Properties predicted by machine learning for materials that may not exist (not first-principles results):

MnFeAlCr$_3$O$_8$ [No. 1] by ML-r2SCAN+U => effective mass of holes 17.6 mₑ
BaCaTi$_2$O$_6$ [No. 38] by ML-r2SCANh => ΔH$_f$ -3.44 eV per atom
Bi$_2$Al$_4$O$_9$ (010)/GaP (111)A, coincidence cell 3 by ML-r2SCAN+rVV10 (remark: this method failed a lab check) => work of separation W$_{sep}$ 0.78 J m⁻²
ZrVF$_6$ [No. 225] by ML-r2SCAN+U and HSE06 => ε(0) 4.84